Within ML-DFT-r2SCAN, Ge2Si (P43212) (at 300 K) is found to have a median mean free path of heat-carrying phonons of 576 nm.
Within ML-r2SCAN+rVV10, MgZn2MnTe4 (I-42m) (at T = 300 K) is found to have a median mean free path of heat-carrying phonons of 220 nm.
Within ML-r2SCAN+U, spinel manganese gallate (at T = 300 K) is found to have a median mean free path of heat-carrying phonons of 112 nm.
RbSbO3 (Pnma) (at T = 300 K) was studied in ML-DFT-r2SCAN, where its median mean free path of heat-carrying phonons equals 9.1 nm.
CdB5O7F3 (Cmc21) (at T = 300 K) was studied in ML-DFT-r2SCAN, where its median mean free path of heat-carrying phonons equals 3.7 nm.
Within ML-DFT-r2SCAN, FeY2S4 (Pnma) (at 300 K) is found to have a median mean free path of heat-carrying phonons of 54 nm.
Ga3AlN4 (I-42m) (at 300 K) was studied in ML-DFT-r2SCAN, where its median mean free path of heat-carrying phonons equals 462 nm.
Within ML-r2SCAN+rVV10, Ag2ScGaTe4 (Ibam) (at T = 300 K) is found to have a median mean free path of heat-carrying phonons of 7.4 nm.